## RbZnAlF6 (rubidium zinc aluminum fluoride) (Imm2, no. 44)
ML-DFT (r2SCAN) results
∂Eg/∂p: 46 meV/GPa

## Fr2KNiF6 (I4/mmm)
ML-hybrid DFT (HSE06) results
normal-incidence reflectivity from ε∞: 0.047

## intermetallic Ga5Mg41 (I4/m, no. 87)
ML-DFT (r2SCAN) results
largest intraband plasma frequency: 4.8 eV

## In1 O4 P1 (C2, no. 5), neutral O monovacancy
ML-DFT (r2SCAN) results
vacancy-induced Δμ_tot: 0.00 μ_B

## Br4 Fe4 H4 O3 S1 (C2/m, no. 12)
ML-r2SCAN+U results
splitting between the lowest CB and the next like-spin CB: 0.0 eV

## Y2Ta4C5 (yttrium tantalum carbide) (P-3m1, no. 164)
ML-DFT (r2SCAN) results
Young's modulus (Y): 361 GPa

## UP8W3O32 (P-1)
ML-r2SCAN+rVV10 results
me* (DOS): 14 m0

## Mg4ZnGa2 (Cmcm)
ML-DFT (r2SCAN) results
ε″ (interband, 0.75 eV): 93

## V2In2N (P63/mmc)
ML-DFT (r2SCAN) results
net spin moment: 0.00 μB per atom

## intermetallic TaAuHf (Pnma, no. 62)
ML-DFT (r2SCAN) results
lowest free-carrier plasma energy: 2.5 eV

## intermetallic Zn5CoIr2Pd3 (I4/mmm, no. 139)
ML-DFT (r2SCAN) results
transverse speed of sound: 2.4 km/s

## intermetallic RuCoNiRh (Pmmm, no. 47)
ML-DFT (r2SCAN) results
unscreened free-electron (Drude) plasma energy: 5.6 eV

## LiAlI3 (lithium aluminum iodide) (F-43m, no. 216)
ML-hybrid DFT (HSE06) results
estimated Eg^dir (with SOC): 3.7 eV

## KCuF3 (potassium copper fluoride) (I4/mcm, no. 140)
ML-r2SCAN shifted to the HSE06 gap results
double refraction for 589 nm light: 0.06

## R3m InGaZnO4(11-20)/P63/mmc Sc2O2S(0001) interface
ML-r2SCAN+rVV10 results
interface dipole (ID): 0.0 eV

## Ag15 Ga16 Na1 Se24 Te8 (P1, no. 1)
ML-hybrid DFT (HSE06) results
mean atomic volume: 27 Å3/atom

## As1 Ca1 Ge1 (P4/nmm, no. 129)
ML-DFT (r2SCAN) results
smallest eigenvalue of the unscreened plasma frequency tensor: 2.6 eV

## Np1 O1 Se1 (P4/nmm, no. 129)
ML-DFT (r2SCAN) results
density: 10 g/cm^3

## WCr2Al9 (P4/mmm)
ML-DFT (r2SCAN) results
σ_abs/V for a small spherical nanoparticle in water at λ = 400–700 nm: 10 μm²/μm³

## Sr3Ca4Sn3N2 (Cmmm)
ML-DFT (r2SCAN) results
heat of formation with spin-orbit effects included: -0.9 eV per atom

## SrAg2Ge2 (strontium silver germanide) (C2/m, no. 12)
ML-r2SCAN+rVV10 results
density of states at the Fermi energy: 0.30 per eV per atom

## intermetallic Sc2PdVZn4 (Amm2, no. 38)
ML-DFT (r2SCAN) results
remark: probably metallic, and in good metals electrons carry most of the heat
minimal lattice thermal conductivity (k_min): 0.9 W m⁻¹ K⁻¹

## In1 N2 Si1 Zr4 (P-6m2, no. 187)
ML-DFT (r2SCAN) results
ε″ (interband, 0.5 eV): 46

## Ac3 Ge1 O12 Rb3 Si2 (Iba2, no. 45), 300 K
ML-r2SCAN+rVV10 results
phonon frequency below which 50% of the heat is carried: 39 cm⁻¹

## In2 Ir1 Te3 Y2 (P3m1, no. 156)
ML-DFT (r2SCAN) results
reflectance R(λ_dip): 34 %

## Ca3RuO6 (calcium ruthenium oxide) (P21/c, no. 14)
ML-DFT (r2SCAN) results
largest intraband plasma frequency: 0.8 eV

## Pb3SnO5 (lead tin oxide) (P21/m, no. 11)
ML-hybrid DFT (HSE06) results
estimated smallest direct band-gap energy Eg,dir: 2.9 eV

## CuScF6 (copper scandium fluoride) (R-3, no. 148), 300 K
ML-DFT (r2SCAN) results
phonon thermal conductivity (κph): 7 W m⁻¹ K⁻¹

## Li2CuFeO4 (lithium copper iron oxide) (I-4m2, no. 119), 300 K
ML-r2SCAN+U results
phonon thermal conductivity (κph): 9 W m⁻¹ K⁻¹

## PrMnSi (praseodymium manganese silicide) (P4/nmm, no. 129)
ML-DFT (r2SCAN) results
reflectivity for light of wavelength 450 nm: 45 %

## MgInF5 (C2221)
ML-DFT (r2SCAN) results
vibrational Helmholtz energy A_vib at 200 K: 41 meV/atom

## NaKTiF6 (sodium potassium titanium fluoride) (P312, no. 149)
ML-DFT (r2SCAN) results
effective mass of conduction electrons within the a–b plane: 43 m0